# Estimates from a network trained on simulations for materials that may not exist

melt-quenched amorphous silicon tantalum oxynitride (Si0.69Ta0.31O1.594N0.374) by ML-r²SCAN+rVV10 (remark: a learned potential made the glass) -> formation energy relative to the pure elements -2.55 eV atom⁻¹
melt-quenched amorphous Ga0.59Ti0.21Lu0.2Ox by ML-r²SCAN+rVV10 (remark: a learned potential made the glass) -> formation energy relative to the pure elements -2.67 eV atom⁻¹